According to ML-DFT-r2SCAN, tetragonal Cr2Al3 (I4/mmm) has an interband ε2 (1 eV) of 25.

According to ML-DFT-r2SCAN, tetragonal Mo4Si7 (P-4c2) has an interband ε2 (1 eV) of 10.

At the ML-DFT-r2SCAN level, orthorhombic Zn2AlSn2 (Immm) shows an interband ε2 (1 eV) of 70.

At the ML-DFT-r2SCAN level, Pd2AgAs (Cmcm) shows an interband ε2 (1 eV) of 36.

According to ML-DFT-r2SCAN, tetragonal Ba2Ni3AuGe4 (P-4m2) has an interband ε2 (1 eV) of 31.

At the ML-DFT-r2SCAN level, rhombohedral Te2Zn17 (R-3m) shows an interband ε2 (1 eV) of 70.

At the ML-DFT-r2SCAN level, cubic TiIrFeIn (F-43m) shows an interband ε2 (1 eV) of 31.

At the ML-DFT-r2SCAN level, Br3Ni4Ag2 (C2/m) shows an interband ε2 (1 eV) of 12.